Estimated by a model fitted to DFT

cubic TiCoSb(110)/rhombohedral MoS2(0001) interface; estimated r2SCAN+rVV10; work of separation 0.78 J/m²
D8m V5Si3(110)/cubic NaF(100) interface; estimated r2SCAN+rVV10 (remark: this method failed a lab check: work of separation); work of separation 0.97 J/m²
film of Pd(111) on CaTiO3(001); estimated r2SCAN+rVV10 (remark: this method failed a lab check: a work of adhesion's change between two substrates); work of separation 1.18 J/m²
orthorhombic Pd3S(110)/hexagonal Hf(10-11) interface; estimated r2SCAN+rVV10; work of separation 4.63 J/m²
Pnma CaH2(011) on P-3m1 La2O2S(01-11); estimated r2SCAN+rVV10; work of separation 0.81 J/m²
orthorhombic Ru4Si3(001)/loellingite FeAs2(010) interface; estimated r2SCAN+rVV10 (remark: this method failed a lab check: work of separation); work of separation 2.66 J/m²
cubic C(100)/trigonal HfS2(0001) interface; estimated r2SCAN+rVV10; work of separation 1.37 J/m²
hexagonal Nb4AlC3(0001)/orthorhombic IrSi(011) interface; estimated r2SCAN+rVV10; work of separation 4.23 J/m²
Fd-3m LuRh2(110) on P-4m2 InGaSb2(100) [zincblende (110)]; estimated r2SCAN+rVV10 (remark: this method failed a lab check: work of separation); work of separation 2.65 J/m²
tetragonal TiAlN2(001) [rock salt (100)]/orthorhombic Ti6Ge5(110) interface; estimated r2SCAN+rVV10; work of separation 2.3 J/m²
trigonal SrMg2Sb2(10-11)/rhombohedral LiCoO2(10-14) interface; estimated r2SCAN+rVV10; work of separation 0.83 J/m²
orthorhombic HfSi(210)/C-type Dy2O3(110) interface; estimated r2SCAN+rVV10 (remark: this method failed a lab check: work of separation); work of separation 1.37 J/m²
hexagonal BeO(11-20)/trigonal BeF2(10-11) interface; estimated r2SCAN+rVV10; work of separation 0.66 J/m²
hexagonal Ru7B3(0001)/hexagonal CaAgAs(0001) interface; estimated r2SCAN+rVV10 (remark: this method failed a lab check: work of separation); work of separation 2.39 J/m²
α-Al(111)/orthorhombic TiSi(110) interface; estimated r2SCAN+rVV10; work of separation 2.17 J/m²
trigonal Hf2N2S(0001)/rhombohedral Ca2Pt3O8(0001) interface; estimated r2SCAN+rVV10; work of separation 0.55 J/m²
pyrite-type PdAs2(111)/rhombohedral TlSbTe2(0001) interface; estimated r2SCAN+rVV10 (remark: this method failed a lab check: work of separation); work of separation 0.82 J/m²
fcc Pd(110)/orthorhombic Ag5SbS4(010) interface; estimated r2SCAN+rVV10 (remark: this method failed a lab check: work of separation); work of separation 2.79 J/m²
Pm-3m TiRe(110) on Fm-3m Rh(100); estimated r2SCAN+rVV10; work of separation 5.94 J/m²
Fm-3m Cu(111) on Pm-3n Nb3Pt(111); estimated r2SCAN+rVV10; work of separation 3.64 J/m²
P6/mmm ZrB2(10-11) on P42/mnm MoO2(001); estimated r2SCAN+rVV10; work of separation 2.74 J/m²
C2/m TaAs2(10-1) on Fd-3m YNi2(111); estimated r2SCAN+rVV10; work of separation 2.82 J/m²
rhombohedral NiS(11-20)/cubic NbN(100) interface; estimated r2SCAN+rVV10; work of separation 1.79 J/m²
tetragonal Pd4S(001)/trirutile MgSb2O6(001) interface; estimated r2SCAN+rVV10 (remark: this method failed a lab check: work of separation); work of separation 2.04 J/m²
film of Pd(111) on LaAlO3(10−14); estimated r2SCAN+rVV10 (remark: this method failed a lab check: a work of adhesion's change between two substrates); work of separation 1.35 J/m²
cubic FeRh(100)/tetragonal CdSnAs2(100) interface; estimated r2SCAN+rVV10 (remark: this method failed a lab check: work of separation); work of separation 1.99 J/m²
P42/mnm Ti2N(210) on P4/mbm V3B2(100); estimated r2SCAN+rVV10; work of separation 5.48 J/m²
cubic CoSi(100)/cubic Laves phase YNi2(111) interface; estimated r2SCAN+rVV10; work of separation 3.34 J/m²
NaTl-type LiGa(111)/cubic BaS(100) interface; estimated r2SCAN+rVV10 (remark: this method failed a lab check: work of separation); work of separation 0.63 J/m²
tetragonal CuAl2(110)/cubic ZrRh3(111) interface; estimated r2SCAN+rVV10; work of separation 4.48 J/m²
tetragonal AgAuF4(112)/zinc-blende BeTe(111)B interface; estimated r2SCAN+rVV10; work of separation 1.52 J/m²
orthorhombic CrB(010)/tetragonal Zr3Te(100) interface; estimated r2SCAN+rVV10; work of separation 3.99 J/m²